At the ML-DFT (r2SCAN) level, Chevrel-phase Mo₆Se₈Y shows a v_t of 2.30 km s⁻¹. At the ML-DFT (r2SCAN) level, Mg2WHf9 (P4/mmm) shows a v_t of 2.06 km s⁻¹. According to ML-DFT (r2SCAN), Ba7Sc2Sn2Pd2Rh2 (P-1) has a v_t of 1.48 km s⁻¹. According to ML-r2SCAN+rVV10, C₁₂H₁₂N₂S₂ (P2₁) has a v_t of 1.78 km s⁻¹. At the ML-r2SCAN+rVV10 level, C6H4NaN6O2 (P21/m) shows a v_t of 2.26 km s⁻¹. At the ML-r2SCAN+rVV10 level, AlS₃Sb₂Se₃Y (R3̄) shows a v_t of 1.86 km s⁻¹. At the ML-DFT (r2SCAN) level, BiFrO₈W₂ (P6₃) shows a v_t of 1.79 km s⁻¹. According to ML-DFT (r2SCAN), Ag₃Ba₆Cu₇In₄ (P4/n) has a v_t of 1.55 km s⁻¹.